Neural-network predictions

Task: estimate the ML-DFT-r2SCAN result for SiTe4 [Pnnm, #58].
Answer: average linear thermal expansion coefficient at 300 K 17.7 ppm/°C